Q: What does ML-r2SCAN+rVV10 give for amorphous germanium-arsenic-tellurium-sulfur (6 at.% Ge, 30 at.% As, 57 at.% Te and 7 at.% S) (remark: a learned potential made the glass)?
A: The modulus of elasticity in tension is 19.3 GPa.

Q: What does ML-HSE06 give for SrGaPO (space group P1)?
A: The estimated bandgap is 2.50 eV.